Rough figures, taken from calculations and perturbed at random.

The approximate DFT-r2SCAN number for the metastable trap level Et − Ev (0/+1) of interstitial H next to interstitial H in HfZrO4 (Pc, an ordered alloy) is about 1.83 eV.
Question: For C on O's site next to interstitial H in HfZrO4 (Pc, an ordered alloy), what is the metastable trap level Et − Ev (+2/+3) in approximate DFT-HSE06? Answer: 3.05 eV.
Property: metastable trap level Et − Ev (+3/+4); system: the (Ti_Hf–N_O) defect complex in ferroelectric orthorhombic hafnium dioxide; approximate DFT-HSE06 value: about 0.3 eV.
The approximate DFT-r2SCAN functional places the metastable trap level Et − Ev (−2/−1) for the (N_O–Al_Zr) defect complex in monoclinic zirconium oxide at about 1.77 eV.
The approximate DFT-HSE06 result for the metastable trap level Et − Ev (+4/+5) of the (S_O–Na_Zn) defect complex in wurtzite zinc monoxide (remark: Na_Zn–S_O(+5) can rearrange into a lower defect; the host may rearrange around Na_Zn–S_O(+5); Na_Zn–S_O(+5) may not be converged) is 1.33 eV.
For reference, the approximate DFT-HSE06 metastable trap level Et − Ev (+1/+2) for the (Cu_i–C_O) defect complex in baddeleyite-type hafnium dioxide (remark: a level of C_O–Cu_i may be missing) is about 2.39 eV.
The metastable trap level Et − Ev (0/+1) for the (V_P–O_P) defect complex in cubic gallium monophosphide (remark: the host may rearrange around O_P–v_P(0); O_P–v_P can rearrange into a lower defect), according to approximate DFT-r2SCAN, is about -0.27 eV.
